formula, functional, remark, result
SrZrO3/Ba0.5Pb0.5TiO3 on NdGaO3(001), an ML model of a dielectric-dependent hybrid with spin–orbit coupling, this method failed a lab check, electron barrier from SrZrO3 into Ba0.5Pb0.5TiO3 -1.92 eV
SrZrO3/SrHf0.25Ti0.75O3 on SrZrO3(001), an ML model of a dielectric-dependent hybrid with spin–orbit coupling, this method failed a lab check, electron barrier from SrZrO3 into SrHf0.25Ti0.75O3 -1.71 eV
AgNbO3/MnZrO3 on CaZrO3(001), an ML model of a dielectric-dependent hybrid with spin–orbit coupling, this method failed a lab check, electron barrier from AgNbO3 into MnZrO3 2.34 eV
β-In0.25Ga1.75O3/β-Al1.5Ga0.5O3 on β-AlGaO3(−201), an ML model of a dielectric-dependent hybrid with spin–orbit coupling, this method failed a lab check, electron barrier from β-In0.25Ga1.75O3 into β-Al1.5Ga0.5O3 1.39 eV
KTaO3/Ba0.5Sr0.5TiO3 on SrTiO3(001), an ML model of a dielectric-dependent hybrid with spin–orbit coupling, this method failed a lab check, electron barrier from KTaO3 into Ba0.5Sr0.5TiO3 -0.03 eV
LaGa0.5Sc0.5O3/LaGaO3 on K0.5Ag0.5NbO3(001), an ML model of a dielectric-dependent hybrid with spin–orbit coupling, this method failed a lab check, electron barrier from LaGa0.5Sc0.5O3 into LaGaO3 -1.00 eV
La0.5Bi0.5Ga0.75Sc0.25O3/CaSnO3 on PrScO3(001), an ML model of a dielectric-dependent hybrid with spin–orbit coupling, this method failed a lab check, electron barrier from La0.5Bi0.5Ga0.75Sc0.25O3 into CaSnO3 -0.66 eV
β-AlIn0.5Ga0.5O3/β-Al0.75In0.5Ga0.75O3 on β-Al0.25Ga1.75O3(001), an ML model of a dielectric-dependent hybrid with spin–orbit coupling, this method failed a lab check, electron barrier from β-AlIn0.5Ga0.5O3 into β-Al0.75In0.5Ga0.75O3 -0.07 eV
β-Al0.25In0.25Ga1.5O3/β-AlIn0.25Ga0.75O3 on β-Ga2O3(010), an ML model of a dielectric-dependent hybrid with spin–orbit coupling, this method failed a lab check, electron barrier from β-Al0.25In0.25Ga1.5O3 into β-AlIn0.25Ga0.75O3 0.63 eV
CaHf0.25Ti0.75O3/CaZr0.75Sn0.25O3 on KTa0.25Nb0.75O3(001), an ML model of a dielectric-dependent hybrid with spin–orbit coupling, this method failed a lab check, electron barrier from CaHf0.25Ti0.75O3 into CaZr0.75Sn0.25O3 2.04 eV
LaGa0.75Sc0.25O3/Ba0.5Sr0.5HfO3 on KTaO3(001), an ML model of a dielectric-dependent hybrid with spin–orbit coupling, this method failed a lab check, electron barrier from LaGa0.75Sc0.25O3 into Ba0.5Sr0.5HfO3 -0.83 eV
β-(Al0.375Ga0.625)2O3/β-AlGaO3 on β-Al1.5Ga0.5O3(010), an ML model of a dielectric-dependent hybrid with spin–orbit coupling, this method failed a lab check, electron barrier from β-Al0.75Ga1.25O3 into β-AlGaO3 0.33 eV